formula  space group  functional  DFT+SOC formation energy [eV per atom]
Mg15V2Zn15 intermetallic  P4332, #212  ML-DFT (r2SCAN)  -0.12